Neural-network predictions for known or invented materials

1. junction between In0.8125Al0.1875P0.4375Sb0.5625 and MgS0.5Se0.25Te0.25, strained to ZnSe0.25Te0.75 (001): ML-HSE06 + SOC (remark: this method failed a lab check) hole barrier from the first layer into the second 1.7 eV
2. hexagonal Sm(0001)/zircon-type HfSiO4(110) interface: ML-r2SCAN+rVV10 with HSE06 band edges (remark: this method failed a lab check; 4f levels left out) electron barrier 1.8 eV
3. Nb10CaO18 (space group #7): ML-DFT-HSE06 electronic permittivity 9
4. non-crystalline Ga2O3–SiO2–ZnO–In2O3 (30.7 mol% Ga2O3, 32.9 mol% SiO2, 24.3 mol% ZnO, 12.1 mol% In2O3): ML-r2SCAN+rVV10 (remark: a learned potential made the glass) density 4.8 g/cm³
5. Mg6Sb2Te5S4O3 (space group #115): ML-DFT-r2SCAN (remark: without LO-TO splitting) highest zone-center phonon frequency 514 cm-1
6. CdGa2Se4 (space group I-4), Se on Cd's site: ML-DD-RSH-CAM (remark: further charges may be stable) transition level above valence band (0/-1) 2.0 eV
7. Y3La3Se4SO (0001) surface (space group #164): ML-r2SCAN+rVV10 surface energy 1.1 J/m2
8. Sn2O3 (tin sesquioxide) (space group #189): ML-DFT-r2SCAN formation energy -1.6 eV/atom
9. Ga2BeSi2O8 (space group #142), lithium replacing beryllium: ML-DD-RSH-CAM (remark: further charges may be stable) transition level above valence band (0/-1) 2.4 eV
10. Ba2OS (space group #166): ML-GW (G0W0@r2SCAN) estimated band gap 3.8 eV
11. Ru(10-10)–α-In2Se3 monolayer (octahedral In down) interface: ML-r2SCAN+rVV10 with HSE06 band edges (remark: this method failed a lab check) electron barrier 0.0 eV
12. ZnMg2SrF8 (space group #65): ML-DFT-r2SCAN formation energy -3.6 eV/atom